the ZnCdSe (56.25% Zn)–GaAs heterointerface, strained to GaAs₀.₆₈₇₅Sb₀.₃₁₂₅ (110) was studied in ML-HSE06+SOC (remark: this method failed a lab check), where its electron barrier from the first layer into the second equals -0.03 eV.